Machine-learning estimates, not calculations

formula	space group	case	functional	remark	result
diamond (C)	-	1NN complex of the Nb-on-C substitution with an extra C atom between lattice sites	surrogate HSE06	-	binding energy (positive if they attract) (Nb_C(+1) + C_i(0) → Nb_C–C_i(+1)) 2.39 eV
wurtzite GaN	-	S on interstitial sites in charge state +2	ML-r2SCAN	-	energy barrier for diffusion (excluding formation) 1.27 eV
diamond cubic Si	Fd-3m	N_Si-Pd_Si pair	estimated HSE06	shallow levels aren't counted	transition level above valence band (0/-1) 0.62 eV
bixbyite In2O3	Ia-3	extra O atom between lattice sites in the first coordination shell of Be on the In sublattice	estimated HSE06	-	binding energy associated with Be_In(+1) + O_i(+1) → Be_In–O_i(+2) 1.41 eV
alpha-Al2O3	R-3c	Na-on-Al substitution adjacent to a single C atom replacing O	surrogate HSE06	shallow levels aren't counted	energy of the -3/-4 transition above the valence band top 5.51 eV
2H-MoS2	P63/mmc	F-on-S substitution and the Mg_Mo substitutional defect on neighbouring sites	ML-predicted HSE06	-	binding energy (positive if they attract) (between neutral defects) 2.15 eV
zinc-blende ZnS	-	interstitial Ta atom in charge state +2	surrogate r2SCAN	-	activation energy for migration 1.37 eV
fluorite CaF2	-	nearest-neighbour pair of a single F vacancy and one Br atom in place of a host F atom	ML-HSE06	shallow levels aren't counted	+3/+2 ionization level above the VBM 0.88 eV
rutile GeO2	-	complex of the Sb_Ge substitutional defect and the Hf-on-Ge substitution at nearest-neighbour separation	ML-estimated HSE06	-	complex binding energy, Hf_Ge(0) + Sb_Ge(+1) → Hf_Ge–Sb_Ge(+1) 0.04 eV
4H-SiC	-	one N atom in place of a host Si atom adjacent to Sc occupying one Si site	ML-estimated HSE06	-	equilibrium binding energy at the conduction band's bottom 0.29 eV
zircon (ZrSiO4)	-	Li substituting for Si paired with Y on the Zr site	ML-estimated HSE06	shallow levels aren't counted	-2/-3 thermodynamic level (from VBM) 2.7 eV
β-Ga2O3	C2/m	N_O-Fe_i pair	ML-predicted HSE06	shallow levels aren't counted	transition level for +1/0 relative to the VBM 2.77 eV
m-HfO2	-	one Ca atom in place of a host Hf atom adjacent to one Mo atom in place of a host Hf atom	estimated HSE06	-	binding energy (positive if they attract) (Ca_Hf(-2) + Mo_Hf(0) → Ca_Hf–Mo_Hf(-2)) 0.14 eV
α-quartz SiO2	P3221	Sb_Si-Cu_i complex	ML-predicted HSE06	-	binding energy (positive if they attract) (Fermi level at the valence band's top) -1.88 eV
Hf0.5Zr0.5O2 in hafnia's polar orthorhombic form, with Hf and Zr in alternate (001) planes	-	tellurium in place of one oxygen atom beside carbon replacing an oxygen atom	surrogate HSE06	-	fixed-charge binding energy (q = 0) 1.75 eV
tetragonal ZrO2	-	+2 state of Zn atom at an interstitial site	ML-predicted r2SCAN	-	migration barrier 1.73 eV
ZnTe	-	+3 state of Mn on interstitial sites, zinc-blende	surrogate HSE06	-	long-range migration barrier 0.84 eV
crystalline InGaZnO4, with Ga and Zn ordered in rows	-	hafnium substituting for indium next to tantalum substituting for zinc	ML-predicted HSE06	-	binding energy with pair and constituents neutral -0.08 eV
SiGe, ordered as zinc blende (the real alloy is random)	-	oxygen atom at an interstitial site beside a beryllium interstitial	surrogate HSE06	-	energy gain upon Be_i(0) + O_i(0) → Be_i–O_i(0) 0.57 eV
wurtzite ZnO	-	nearest-neighbour pair of one Ti atom in place of a host Zn atom and Te occupying one O site	surrogate HSE06	-	binding energy for Te_O(0) + Ti_Zn(+2) → Te_O–Ti_Zn(+2) 0.16 eV
β-Si3N4	P63/m	complex of Te occupying one N site and a single Si atom replacing N at nearest-neighbour separation	ML-HSE06	-	fixed-charge binding energy for Si_N(-1) + Te_N(+1) → Si_N–Te_N(0) 1.06 eV
rock-salt MgO	-	1NN complex of the C-on-Mg substitution with Te occupying one O site	ML-HSE06	shallow levels aren't counted	position of the +6/+5 level above the VBM 0.08 eV
BN	P63/mmc	Co_int [+2], hexagonal	ML-predicted r2SCAN	-	migration enthalpy 0.41 eV
zinc-blende InP	-	beryllium on the indium site paired with a Fe_i interstitial	surrogate HSE06	-	stabilization energy of the pair in Be_In(-1) + Fe_i(+1) → Be_In–Fe_i(0) 0.67 eV
bixbyite Y2O3	-	Zn at a site normally held by Y in the first coordination shell of Hf on the Y sublattice	ML-HSE06	-	pair binding energy at total charge 0 0.5 eV
rhombohedral LaAlO3	-	complex of I substituting for O and P in place of one La atom	ML-estimated HSE06	shallow levels aren't counted	(+1/-1) level measured from the valence band maximum 3.89 eV
wurtzite AlN	-	interstitial C atom as a nearest neighbour of the O-on-N substitution	ML-HSE06	shallow levels aren't counted	transition level for +2/+1 relative to the VBM 1.41 eV
bulk 2H-WS2	-	titanium on the tungsten site beside oxygen on the sulfur site	ML-HSE06	shallow levels aren't counted	-1/-2 transition level relative to the CBM (downward) 0.8 eV
CdTe	-	-1 state of Y_Cd with a neighbouring V_Cd, zinc-blende	ML-r2SCAN	-	hopping barrier for long-range diffusion 1.3 eV
zinc-blende GaAs	F-43m	C interstitial in the first coordination shell of interstitial Li	estimated HSE06	-	energy gain upon C_i(-1) + Li_i(+1) + e⁻ → C_i–Li_i(-1) 0.85 eV